Formula  Space group  Method  Volume [Å³/atom]
monoclinic CoPtGa$_2$S$_6$  P2$_1$/m  ML-DFT-r2SCAN  20.2
monoclinic Li$_8$BiRh$_7$S$_{16}$  Cm  ML-HSEsol  16.1
tetragonal Sr$_4$Ca$_3$Ag  P4/mmm  ML-DFT-r2SCAN  44.1
tetragonal Mg$_4$Cu$_3$Ni$_{17}$Pd$_6$  I4/mmm  ML-DFT-r2SCAN  12.3
tetragonal TiTa$_2$In$_3$  P4/mmm  ML-DFT-r2SCAN  19.4
monoclinic Y$_{12}$Te$_{16}$Ir$_3$Pt$_2$  P2/c  ML-r2SCAN+rVV10  28.4
monoclinic CrMoF$_7$  C2/c  ML-r2SCAN+U+rVV10  12.7
triclinic Pd$_2$Co$_3$Cu  P$\bar{1}$  ML-DFT-r2SCAN  12.6
tetragonal Ca$_2$YGe  P4/mmm  ML-DFT-r2SCAN  28.8
cubic Ba$_3$AsO$_4$N  P$\bar{4}$3n  ML-DFT-r2SCAN  18.5
orthorhombic Fe$_3$Co$_5$Pd$_3$Au$_2$  Imma  ML-DFT-r2SCAN  13.3
monoclinic Sr$_4$Al  P2$_1$/c  ML-DFT-r2SCAN  47.3
tetragonal Cd$_{11}$Te$_3$WO$_{19}$  I$\bar{4}$m2  ML-DFT-r2SCAN  14.6
tetragonal W$_9$Sn  P4/mmm  ML-DFT-r2SCAN  16.5
monoclinic GaGePd$_3$  P2$_1$/c  ML-DFT-HSE06  15.4
rhombohedral F$_3$AgIr$_8$  R3m  ML-DFT-r2SCAN  14.5
La4SbSe3  Cmmm  ML-DFT-r2SCAN  30.2
tetragonal MgSc$_{16}$V$_4$Ga  P4/mcc  ML-DFT-r2SCAN  22.5
cubic RbBaAlTeO$_6$  F$\bar{4}$3m  ML-r2SCAN+rVV10  12.1
GaSn2  Cmce  ML-DFT-r2SCAN  25.4
triclinic CoGa$_2$O$_5$  P$\bar{1}$  ML-r2SCAN+U  9.69
monoclinic Sr$_2$Ru$_2$Sb$_2$N  C2/m  ML-DFT-r2SCAN  22.7
orthorhombic ordered SrMg$_{2.5}$Zn$_{1.5}$  Cmc2$_1$  ML-DFT-r2SCAN  25.0
monoclinic Ca$_3$Au$_3$Al  C2/m  ML-DFT-r2SCAN  24.2